Calculated results with some random noise added

approximate HSE06 predicts that B on Si's site next to Ge on Si's site in β-Si3N4 (space group P63/m) has a binding energy (positive if they attract) (B_Si(0) + Ge_Si(0) → B_Si–Ge_Si(0)) of 0.12 eV.
approximate HSE06 gives a complex of a B-on-Si substitution and a C-on-Si antisite in 3C-SiC a binding energy (positive if they attract) (between neutral defects) of 0.95 eV.